Task: estimate the ML-r2SCAN with HSE06 band edges result for the TaS2/InAs(100) contact (remark: this method failed a lab check).
Answer: barrier height ΦBn -0.35 eV

Task: estimate the ML-r2SCAN+rVV10 result for glassy Ca0.55Si0.45OxNy (N/(N+O) = 0.43) (remark: a learned potential made the glass).
Answer: material density 2.95 g/cm³

Task: estimate the ML-r2SCAN+rVV10 result for the (100) surface of Y4Sc2O9 (C2/m) (from the bulk band edges).
Answer: VBM depth below vacuum 5.53 eV

Q: What does ML-HSE06 + SOC give for the Si1−xGex (x = 0.84375)–Si1−xGex (x = 0.59375) heterointerface on a (110) Si0.75Ge0.25 substrate (remark: this method failed a lab check)?
A: The valence band offset (first layer relative to the second layer) is 0.27 eV.

Task: estimate the ML-r2SCAN result for Mn solute in Au at 550 K.
Answer: grain boundary segregation free energy -0.05 eV

Q: What does ML-r2SCAN+rVV10 give for a-TeO2–MgO–SiO2 (58 mol% TeO2, 25 mol% MgO, 17 mol% SiO2) (remark: a learned potential made the glass)?
A: The Young's modulus E is 55 GPa.

Q: What does ML-r2SCAN with HSE06 band edges give for a Ga substitutional on Si (GaSi) in clinobarylite (BaBe2Si2O7) (in the growth that favours it most) (remark: further charges may be stable)?
A: The midgap formation energy is -0.07 eV.

Q: What does ML-r2SCAN give for YNiBi (F-43m)?
A: The low-frequency dielectric constant is 21.9.